Learned estimates of DFT results for real and hypothetical materials (not simulated directly).

Within ML-DFT (r2SCAN), K₇Pu₇InRhF₄₁ (space group P3̄m1, trigonal) is found to have a conduction-band effective mass of 28 m₀. Within ML-r2SCAN+rVV10, vanadium (110)/hafnium silicate (101) (zircon type) (remark: this method failed a lab check) is found to have a separation work of 2.1 J m⁻². the Si impurity in HCP Co at T = 500 K was studied in ML-DFT (r2SCAN), where its free energy of grain boundary segregation equals -0.3 eV. Within ML-DFT (r2SCAN), RbCu2VTe4 (space group Ama2) (at 300 K) is found to have a lattice thermal conductivity without isotope scattering of 0.5 W/m-K. Within ML-r2SCAN+rVV10, MgZrSnO₄(001) (space group I4/mmm, tetragonal) is found to have a VBM depth below vacuum of 5.1 eV. Within ML-HSE06 + SOC, Al0.1875Ga0.8125Sb/In0.625Ga0.375P on InP(001) (remark: this method failed a lab check) is found to have a valence band offset of Al₀.₁₈₇₅Ga₀.₈₁₂₅Sb with respect to In₀.₆₂₅Ga₀.₃₇₅P of 1.1 eV. Within ML-DFT (r2SCAN), KMn₂F₅ (space group Cmcm, orthorhombic) is found to have an incompressibility of 61 GPa. strontium zirconate (100) [Pm3̄m] on a titanium dioxide (100) [P4₂/mnm] substrate, lattice match 2 was studied in ML-r2SCAN+rVV10 with HSE06 band edges, where its valence band offset of SrZrO₃ with respect to TiO₂ equals 0.1 eV. SrInCd(001) (space group P2₁/c, monoclinic) was studied in ML-DFT (r2SCAN), where its electron work function equals 3.1 eV. amorphous Ga₅Se₅₁Si₂₂Te₂₂ was studied in ML-r2SCAN+D3 (remark: a learned potential made the glass), where its energy of formation (E_form) equals -0.3 eV atom⁻¹. Within ML-DFT (r2SCAN), crystalline HfZr/alumina (remark: a learned potential made the glass) is found to have a work of adhesion Wad for rigid separation of 4.0 J m⁻². Within ML-r2SCAN+rVV10, S₁₂P₁₀Cu₃I₃N₆ (space group P1̄, triclinic) is found to have a conduction-band effective mass of 4 m₀. Y₂GeSb (space group R3̄m, rhombohedral) was studied in ML-DFT (r2SCAN), where its ħω_p equals 3.5 eV. Within ML-DFT (r2SCAN), a-SiO₂/(Ba,In)Ox/a-HfO₂ (Ba:In = 75:25 in the interlayer) (remark: a learned potential made the glass; this method failed a lab check; the HfO2 is largely crystalline) is found to have a gate threshold voltage shift of -1.15 V. Ta₃Cl₃F₅ (space group P6̄2m, hexagonal) was studied in ML-DFT (r2SCAN), where its enthalpy of formation equals -2.5 eV atom⁻¹. Within ML-DFT (r2SCAN), Hf₃Mn₂FeCoSb₆ (space group P4mm, tetragonal) is found to have an enthalpy of formation of -0.3 eV atom⁻¹.